Surrogate-model predictions

[ML-predicted r2SCAN+rVV10] ditungsten boride (101) [I4/mcm] with a niobium nitride (10-10) [P-6m2] overlayer: work per unit area to separate the interface into two free surfaces = 3.63 J/m^2
[ML-predicted r2SCAN+rVV10] P63/mmc WS2(0001) on I4122 CdAs2(100): work per unit area to separate the interface into two free surfaces = 0.44 J/m^2